Machine-learning estimates, not calculations

[estimated HSE06] TiO2 (I41/amd), +2 state of the interstitial Ta atom, anatase: migration energy = 1.53 eV
[ML-HSE06] HfO2 (Pca21), Cu on Hf's site next to interstitial Co: neutral binding energy = 6.52 eV
[ML-predicted HSE06] w-AlN, complex of substitutional As on the N sublattice and B replacing an Al atom: fixed-charge binding energy (q = +2) = 1.97 eV
[surrogate HSE06] zinc-blende InP (F-43m), nearest-neighbour configuration of Na substituting for In and a single In vacancy: binding energy of the complex formed via Na_In(-2) + v_In(-2) → Na_In–v_In(-4) = -0.71 eV
[surrogate HSE06] bulk hexagonal BN, H atom at an interstitial site beside a Fe atom at an interstitial site: energy gain upon Fe_i(0) + H_i(+1) → Fe_i–H_i(+1) = 2.28 eV
[estimated HSE06] MgO (Fm-3m), nearest-neighbour configuration of a single K atom replacing Mg and the Li_Mg substitutional defect (remark: shallow levels aren't counted): +1/0 thermodynamic level (from VBM) = 0.4 eV
[surrogate r2SCAN] CdTe, +4 state of Zr in interstitial configuration, zinc-blende: energy barrier for diffusion (excluding formation) = 1.49 eV
[estimated r2SCAN] Ge (Fd-3m), migration of interstitial Ta, diamond-cubic, charge -1: energy barrier for diffusion (excluding formation) = 1.68 eV
[estimated HSE06] m-ZrO2, first-neighbour pair formed by K at an interstitial site and La on the Zr sublattice: defect-pair binding energy for La_Zr(0) + K_i(+1) → La_Zr–K_i(+1) = 0.24 eV
[ML-estimated HSE06] θ-Al2O3, complex of barium in place of one aluminum atom and lithium in place of one aluminum atom: binding energy (positive if they attract) (Fermi level at the valence band's top) = 1.71 eV
[estimated HSE06] SiC (P63mc), Ni atom at an interstitial site carrying total charge +1, 4H: migration barrier = 1.75 eV
[ML-estimated HSE06] InGaZnO4 (P2/m), N_O-Zr_Zn pair, an ordered alloy: charge-conserving binding energy for N_O(0) + Zr_Zn(+2) → N_O–Zr_Zn(+2) = -0.17 eV
[estimated HSE06] zircon-type HfSiO4, C on O's site next to Y on Hf's site: binding energy for C_O(-2) + Y_Hf(-1) → C_O–Y_Hf(-3) = -0.91 eV
[surrogate HSE06] zinc-blende GaAs, interstitial Co atom in charge state +2: migration barrier = 0.63 eV
[estimated HSE06] zinc-blende ZnS, F_S substitutional defect directly beside one Cd atom in place of a host Zn atom: binding energy for Cd_Zn(0) + F_S(+1) → Cd_Zn–F_S(+1) = 0.36 eV
[estimated HSE06] wurtzite ZnO, one Br atom in place of a host O atom as a nearest neighbour of the Na_i defect: E_B (neutral) = -0.35 eV
[ML-predicted HSE06] beta-Si3N4, P on the N site next to interstitial H (remark: shallow levels aren't counted): +1/-1 charge-state transition energy above the VBM = 3.29 eV
[ML-HSE06] β-Ga2O3, In at a site normally held by Ga immediately neighbouring substitutional W on the Ga site (remark: shallow levels aren't counted): transition level above valence band (+1/0) = 3.54 eV
[estimated HSE06] HfZrO4 (Pc), Na_Zr-N_i pair, an ordered alloy (remark: shallow levels aren't counted): charge transition level (+2/0) below the conduction band minimum = 4.08 eV
[estimated HSE06] ZnTe (F-43m), Al-on-Zn substitution next to Si substituting for Zn (remark: shallow levels aren't counted): +1/-1 charge-state transition energy above the VBM = 1.9 eV
[estimated HSE06] A-La2O3, Be_La-C_La complex (remark: shallow levels aren't counted): +4/+3 charge-state transition energy above the VBM = 0.34 eV
[surrogate r2SCAN] zinc-blende ZnSe, interstitial In atom with charge +1: diffusion barrier = 0.94 eV
[ML-r2SCAN] Si (Fd-3m), Sn migration by the vacancy mechanism, diamond-cubic, on Si's site, paired with a vacancy of Si, charge +1: migration enthalpy = 1.89 eV
[estimated r2SCAN] WS2 (P63/mmc), interstitial Sb atoms carrying total charge +1, bulk 2H: hopping barrier for long-range diffusion = 0.95 eV